Estimated by a model fitted to DFT

stannite Cu2CdGeTe4(001) deposited on tetragonal Ba2CaWO6(001) was studied in estimated r²SCAN+rVV10, where its separation work equals 1.01 J m⁻².
Within estimated r²SCAN+rVV10, tetragonal Sn(100) deposited on bcc V(110) is found to have a separation work of 3.03 J m⁻².
Bi(0001) on SiC(10−10) (4H structure) was studied in estimated r²SCAN+rVV10 (remark: this method failed its lab check), where its ideal work of separation (W_sep) equals 1.2 J m⁻².
hexagonal ZrB2(11-20) deposited on monoclinic TaAs2(20-1) was studied in estimated r²SCAN+rVV10, where its separation work equals 2.41 J m⁻².